CaGa2SnN4 [Pmn21] | ML-r2SCAN meta-GGA | electronic contribution to the dielectric constant 5.88
bilayer ZrTiS4 | ML-r2SCAN+rVV10 (remark: this method failed a lab check) | work of separation 0.296 J/m^2
SnBaGe [P-6m2], neutral Sn vacancy, Sn-rich growth conditions | ML-r2SCAN meta-GGA | energy of formation 0.23 eV
P63/mmc Al5C3N(0001) grown on Cmcm Gd3NbO7(100) | ML-r2SCAN+rVV10 (remark: this method failed a lab check) | work of separation 1.23 J/m^2
a-CoBH (atomic ratio Co:B:H = 18:18:64) | ML-r2SCAN meta-GGA (remark: a learned potential made the glass) | density ρ 4.56 g/cm3
Sb6Ni16As7 [Fm-3m] | ML-r2SCAN meta-GGA (remark: without LO-TO splitting) | highest optical phonon frequency at Γ 285 cm-1
Ti3Zr5N [P63/mcm], (10-11)-oriented surface | ML-r2SCAN meta-GGA | γ_surf 1.93 J/m^2
GaIn3P4 [Cccm], In-on-P antisite | ML-HSE06 hybrid DFT (remark: further charges may be stable) | E(+/0) - E_VBM 0.66 eV
Au3Sr2Ir [Pmm2] | ML-r2SCAN meta-GGA | modulus of rigidity (G) 24.4 GPa
Sn4Pt3PdY2 [P-4m2] | ML-r2SCAN meta-GGA | modulus of rigidity (G) 20.1 GPa
Sr2Ba5O8 [Immm], (013)-oriented surface | ML-r2SCAN meta-GGA | γ_surf 0.53 J/m^2
Ga6Ca5O14 [Cmc21], F substituting for O, growth conditions giving the lowest defect formation energy | ML-r2SCAN with HSE06 band edges (remark: further charges may be stable) | defect formation energy at mid-gap -0.11 eV
Zn(0001) in contact with B-terminated Ta2B(001) (CuAl2 structure) | ML-r2SCAN+rVV10 (remark: this method failed a lab check) | work of separation 2.46 J/m^2
Sr6O14 [P21/c] | ML-r2SCAN meta-GGA | compression modulus 62 GPa
KPtSe4 [P212121] | ML-r2SCAN meta-GGA | heat of formation -0.59 eV per atom
Ga4Pt2Sr [P42/mnm], (221)-oriented surface | ML-r2SCAN meta-GGA | γ_surf 1.00 J/m^2
a-GaTeSe (atomic ratio Ga:Te:Se = 7:44:49) | an ML model of a learned potential | density ρ 5.05 g/cm3
GdSi on GaN(0001) | ML-r2SCAN with HSE06 band edges (remark: this method failed a lab check; 4f levels left out) | electron barrier height 0.49 eV
junction between GaAs and In0.1875Al0.5Ga0.3125As on a (110) GaAs0.75P0.25 substrate | ML-HSE06 with spin–orbit coupling (remark: this method failed a lab check) | conduction band offset ΔE_c (positive if lower in GaAs) 0.05 eV
a-La–Al–Si–O (18.9 at.% La, 12.3 at.% Al, 7.3 at.% Si and 61.5 at.% O) | an ML model of a learned potential | density ρ 4.70 g/cm3
Ca2La7Te5Au7 [I4mm] | ML-r2SCAN meta-GGA | modulus of rigidity (G) 23.0 GPa
amorphous SiO2/HfO2 interface modified by an oxide layer of 50 at.% Ca and 50 at.% Ga on a cation basis | ML-r2SCAN meta-GGA (remark: a learned potential made the glass; this method failed a lab check; the HfO2 is largely crystalline) | V_th shift -0.456 V
R-3m CuAlO2(01-12) grown on P63/mmc MoSe2(0001), fit 2 | ML-r2SCAN+rVV10 (remark: this method failed a lab check) | work of separation 0.47 J/m^2
V2BiLaO8 [I-4m2], (100)-oriented surface | ML-RPBE | E_ads(Cl) from RPBE 1.23 eV